These calculated values have been blurred a little, so none is exact.

What does approximate PBE0 give for the (2+/+) defect level above the top of the valence band of O vacancy in alpha-Al2O3 (R-3c)? about 4.1 eV.
If you need the (+/3−) defect level above the top of the valence band for a N atom occupying an O lattice site complexed with a La vacancy in rhombohedral LaAlO3, approximate r2SCAN meta-GGA gives 1.21 eV.
Based on approximate HSE06 hybrid DFT, the (−/2−) defect level above the top of the valence band for Mg on Ga's site next to Zn on Ga's site in wurtzite GaN (P63mc) is estimated at 1.46 eV.
For an In atom occupying a Ga lattice site complexed with the H interstitial in alpha-GaN, the (+/−) defect level above the top of the valence band expected from approximate r2SCAN meta-GGA is about 2.2 eV.
Applied to a F atom occupying an O lattice site complexed with the N interstitial in monoclinic HfO2 (remark: F_O–N_i(-2) can rearrange into a lower defect; F_O–N_i can rearrange into a lower defect), approximate r2SCAN meta-GGA gives the (0/2−) defect level above the top of the valence band as 2.3 eV.
The approximate PBE0 (+/0) defect level above the top of the valence band for a La atom occupying a Ca lattice site complexed with a Na atom occupying a Ca lattice site in cubic CaF2 is about 0.91 eV.
Using approximate HSE06 hybrid DFT, we find that the (0/2−) defect level above the top of the valence band for a substitutional B dopant complexed with the H interstitial in diamond-cubic Ge (remark: at or just beyond a band edge in HSE06) is 0.61 eV.
The approximate PBE0 value of the (0/−) defect level above the top of the valence band for a C atom occupying a N lattice site complexed with the O interstitial in β-Si3N4 (#176) is about 2.0 eV.
Next is La on Hf's site next to Ta on Hf's site in HfZrO4 (Pc, an ordered alloy), where approximate PBE0 puts the (−/2−) defect level above the top of the valence band at about 5.7 eV.
This section concerns Al on C's site next to a vacancy of C in C (Fd-3m) (remark: Al_C–v_C(-3) may not be converged), whose (2−/3−) defect level above the top of the valence band in approximate r2SCAN meta-GGA is about 2.91 eV.
Going by approximate r2SCAN meta-GGA, the (2+/0) defect level above the top of the valence band for a Ge atom occupying a Ga lattice site complexed with the F interstitial in wurtzite GaN should be about -0.1 eV.
Evaluating the (+/0) defect level above the top of the valence band for Re on W's site next to a vacancy of W in 2H-WSe2 (P63/mmc) (remark: at or just beyond a band edge in HSE06) with approximate r2SCAN meta-GGA gives about -0.7 eV.
Q: What is the approximate HSE06 hybrid DFT (2+/+) defect level above the top of the valence band for Sn on Hf's site next to interstitial N in monoclinic HfO2 (P21/c)? A: about 1.7 eV.
